Surrogate-model predictions

Q: What does ML-hybrid DFT (HSE06) give for the nitrogen–lutetium complex (N_C–Lu_C) in 4H-CSi (space group P6₃mc)?
A: The binding energy for (Lu_C–N_C)• formed from Lu_C× + N_C• (isolated defects minus complex) is 0.64 eV.

Q: What does ML-hybrid DFT (HSE06) give for vanadium at an interstitial site paired with a tin dopant on a silicon site in α-quartz O₂Si (remark: shallow levels aren't counted)?
A: The double acceptor level (-/2-) above Ev is 7.74 eV.

Q: What does ML-hybrid DFT (HSE06) give for the lutetium–carbon complex (Lu_Sc–C_O) in cubic O₃Sc₂ (space group Ia3̄)?
A: The binding energy for (C_O–Lu_Sc)• formed from C_O• + Lu_Sc× (isolated defects minus complex) is 0.14 eV.

Task: estimate the estimated hybrid DFT (HSE06) result for Mo on Zn's site next to interstitial Li in wurtzite ZnO (space group P63mc) (remark: shallow levels aren't counted).
Answer: transition level (4+/3+) above Ev 0.48 eV

Q: What does ML-estimated hybrid DFT (HSE06) give for F on O's site next to Si on Ti's site in anatase TiO2 (space group I41/amd)?
A: The binding energy for (F_O–Si_Ti)• formed from F_O• + Si_Ti× (isolated defects minus complex) is 0.07 eV.

Q: What does ML-estimated hybrid DFT (HSE06) give for the hydrogen–nickel complex (Hᵢ–Ni_Al) in wurtzite AlN (space group P6₃mc)?
A: The binding energy for neutral pair from neutral constituents (isolated defects minus complex) is 4.17 eV.

Task: estimate the ML-estimated DFT (r2SCAN) result for interstitial copper diffusion in garnet Al₅O₁₂Y₃ (neutral charge state).
Answer: migration barrier 0.39 eV

Task: estimate the surrogate hybrid DFT (HSE06) result for the cobalt–niobium complex (Coᵢ–Nb_Sn) in tetragonal OSn.
Answer: binding energy for neutral pair from neutral constituents (isolated defects minus complex) -0.19 eV

Task: estimate the ML-estimated hybrid DFT (HSE06) result for the lithium–barium complex (Li_Hf–Ba_Hf) in monoclinic HfO₂ (space group P2₁/c) (remark: shallow levels aren't counted).
Answer: acceptor level (0/-) above Ev 0.98 eV

Q: What does ML-predicted DFT (r2SCAN) give for interstitial chlorine diffusion in rock-salt MgO (1+ charge state)?
A: The migration barrier is 1.39 eV.

Task: estimate the estimated hybrid DFT (HSE06) result for the vacancy–tellurium complex (V_N–Te_O) in orthorhombic N₂OSi₂ (space group Cmc2₁) (remark: shallow levels aren't counted).
Answer: double acceptor level (-/2-) above Ev 6.12 eV

Q: What does estimated DFT (r2SCAN) give for interstitial palladium diffusion in zinc-blende GaP (neutral charge state)?
A: The migration barrier is 0.45 eV.